Values estimated by a neural network

Compound; Functional; Remark; Estimated optical band gap (Tauc) [eV]
non-crystalline Al₃₆Te₃₂As₁₆Se₁₆; ML-r2SCAN with HSE06's shift; "a learned potential made the glass; this method failed a lab check"; 1.53